Output of a DFT surrogate for possibly hypothetical materials

* La2Ga4Sb6Au31 (P-4m2): ML-r2SCAN width of the photon-energy range with hyperbolic dispersion 0.000 eV
* Sr2YCu (P4mm): ML-r2SCAN width of the photon-energy range with hyperbolic dispersion 0.000 eV
* NaPd3Ge2 (Imm2): ML-r2SCAN width of the photon-energy range with hyperbolic dispersion 0.000 eV
* SrInCu (P-62m): ML-r2SCAN width of the photon-energy range with hyperbolic dispersion 0.000 eV
* CuAgF2 (R-3m): ML-r2SCAN+U+rVV10 width of the photon-energy range with hyperbolic dispersion 0.571 eV
* CuAuTa2Se5 (Cmcm): ML-r2SCAN+rVV10 width of the photon-energy range with hyperbolic dispersion 0.070 eV
* Sc3N2Mo2 (C2/m): ML-r2SCAN width of the photon-energy range with hyperbolic dispersion 0.000 eV
* ZrNb4Cu4Si4 (I4/m): ML-r2SCAN width of the photon-energy range with hyperbolic dispersion 0.000 eV